Estimated by a model fitted to DFT

estimated r2SCAN+rVV10 run on Fm-3m PbTe (111) on top of F-43m ZnSe (111)B finished: work of separation = 0.66 J/m²
estimated r2SCAN+rVV10 run on K (110)/SrF2 (111) (remark: this method failed a lab check: a work of adhesion's change between two substrates) finished: work of separation = 0.28 J/m²
estimated r2SCAN+rVV10 run on NiAl (110)/La2SiO5 (100) (remark: this method failed a lab check: a work of adhesion's change between two substrates) finished: work of separation = 0.96 J/m²
estimated r2SCAN+rVV10 run on I4/m Nb4N5 (001) on top of P6/mmm LaZn5 (11-21) finished: work of separation = 2.13 J/m²
estimated r2SCAN+rVV10 run on Ag (001)/LaPO4 (001) (remark: this method failed a lab check: a work of adhesion's change between two substrates) finished: work of separation = 0.64 J/m²
estimated r2SCAN+rVV10 run on Pm-3m ScAl3 (100) on top of I4/mcm Ta2B (101) finished: work of separation = 4.05 J/m²
estimated r2SCAN+rVV10 run on I4_1md TaP (101) on top of I-42d AgAlTe2 (101) (remark: this method failed a lab check: work of separation) finished: work of separation = 1.52 J/m²
estimated r2SCAN+rVV10 run on P6_3/mmc Dy (10-10) on top of P6_3/mmc Nb2GaC (0001) finished: work of separation = 3.16 J/m²
estimated r2SCAN+rVV10 run on Pnma PdSi(101) on R-3c AlF3(10-11) (remark: this method failed a lab check: work of separation) finished: work of separation = 0.39 J/m²
estimated r2SCAN+rVV10 run on C2/m Ni3Sn4(100) on Pnma BaH2(100) (remark: this method failed a lab check: work of separation) finished: work of separation = 1.76 J/m²
estimated r2SCAN+rVV10 run on P6_3/mmc AlTi4N3 (0001) on top of P4_2/mnm MgH2 (101) (remark: this method failed a lab check: work of separation) finished: work of separation = 2.56 J/m²
estimated r2SCAN+rVV10 run on P6_3/mmc TaS2 (0001) on top of Fm-3m RbCl (100) (remark: this method failed a lab check: work of separation) finished: work of separation = 0.25 J/m²
estimated r2SCAN+rVV10 run on C2/m Ni3Sn4 (001) on top of R-3m LiPb (01-12) finished: work of separation = 1.24 J/m²
estimated r2SCAN+rVV10 run on Cmcm TaB (001) on top of Fm-3m MgO (100) (remark: this method failed a lab check: work of separation) finished: work of separation = 1.61 J/m²
estimated r2SCAN+rVV10 run on Pm-3m Cu3Au(110) on I4/m Ti5Te4(100) finished: work of separation = 1.06 J/m²
estimated r2SCAN+rVV10 run on Cmcm YSi(010) on Immm RbO(011) (remark: this method failed a lab check: work of separation) finished: work of separation = 0.68 J/m²